# Properties predicted by machine learning for real and hypothetical materials

Ag$_2$NpO$_8$Pb (P$\bar{1}$, No. 2) by ML-r2SCAN+rVV10 → CBM effective mass 2.01 m_0
Na2FeO4 (C2) by ML-r²SCAN → lattice contribution to the thermal conductivity at 300 K (directional average, single isotope per element, r2SCAN + BTE) 1.68 W/m·K
BCa$_2$CdMgS$_4$Te (P$\bar{1}$, No. 2) by ML-r2SCAN+rVV10 → modulus of rigidity (G) 20.1 GPa
R-3m PtCoO2(0001) on P63/mmc GaS(0001) by ML-r2SCAN+rVV10 with HSE06 band edges (remark: this method failed a lab check) → Schottky barrier to the conduction band 0.90 eV
PdTe$_2$ contact to 1L WSSe (Se side down) by ML-r2SCAN+rVV10 with HSE06 band edges (remark: this method failed a lab check) → Schottky barrier to the conduction band 1.37 eV
Al$_5$Zr$_3$ (Cmcm, No. 63) by ML-r²SCAN → ω$_p$ 2.99 eV
AlCuPdSr (R3m, No. 160), (01$\bar{1}$8) slab by ML-r²SCAN → surface energy per unit area 1.00 J/m²
AgGaS$_3$Zn (I$\bar{4}$2d, No. 122), (110) slab by ML-r²SCAN → valence band maximum below the vacuum level 6.24 eV
Sb(0001)/Lu$_2$WO$_6$(101), coincidence cell 2 by ML-r2SCAN+rVV10 (remark: this method failed a lab check) → ideal work of separation 0.36 J/m²
AgNb$_2$Se$_2$Te$_6$V (P4/mmm, No. 123) by ML-HSE06 → predicted band gap 0.00 eV
solid solution of thallium in silver at a temperature of 700 K by ML-r²SCAN → free energy of grain boundary segregation -0.24 eV
P-6m2 MoP(10-11) on P-1 In4Sn3O12(001) by ML-r2SCAN+rVV10 (remark: this method failed a lab check) → ideal work of separation 2.09 J/m²